Approximate values from a learned model (not first-principles results)

| formula | space group | functional | result |
|---|---|---|---|
| ScAgAuGa | F-43m, No. 216 | ML-r2SCAN meta-GGA | Drude plasma frequency 5.31 eV |
| Ta8V3In5Rh6 | I4/mmm, No. 139 | ML-r2SCAN meta-GGA | Drude plasma frequency 2.54 eV |
| CaPtCd | Pnma, No. 62 | ML-r²SCAN+rVV10 | Drude plasma frequency 4.51 eV |
| Mg2B2Al3 | C2/m, No. 12 | ML-r2SCAN meta-GGA | Drude plasma frequency 5.54 eV |
| Ba2RhGa3Sn4 | P-4m2, No. 115 | ML-r2SCAN meta-GGA | Drude plasma frequency 3.88 eV |
| Ti2FeAl9 | Cm | ML-r2SCAN meta-GGA | Drude plasma frequency 2.44 eV |
| Cu11Ni4Pt2Rh | Cm | ML-r2SCAN meta-GGA | Drude plasma frequency 4.23 eV |
| SrPtGe2Si | I4mm, No. 107 | ML-r2SCAN meta-GGA | Drude plasma frequency 4.91 eV |
| Nb4BiAs2Sb | I-4, No. 82 | ML-r2SCAN meta-GGA | Drude plasma frequency 1.82 eV |
| Rh4Au2Pt3 | C2/m | ML-r2SCAN meta-GGA | Drude plasma frequency 4.62 eV |
| La2Sc2O | P4/mmm | ML-r²SCAN+rVV10, from the Fermi surface | average plasma frequency ω_p 3.69 eV |
| Hf2NiB2 | Cmmm, No. 65 | ML-r2SCAN meta-GGA | Drude plasma frequency 4.48 eV |
| CoHfAgPt | Amm2 | ML-r2SCAN meta-GGA | Drude plasma frequency 2.73 eV |
| Sc2Cu2Ag | P4/mbm, No. 127 | ML-r2SCAN meta-GGA | Drude plasma frequency 4.03 eV |
| Ru5AlB | P4/mmm, No. 123 | ML-r2SCAN meta-GGA | Drude plasma frequency 4.89 eV |
| SrPt2InSb | I4/mmm | ML-r2SCAN meta-GGA | Drude plasma frequency 4.78 eV |